# Estimates from a network trained on simulations for real and hypothetical materials (not simulated directly)

Task: estimate the ML-r²SCAN result for Zn7In5Ge7As8P11 (P1).
Answer: m_h 0.35 mₑ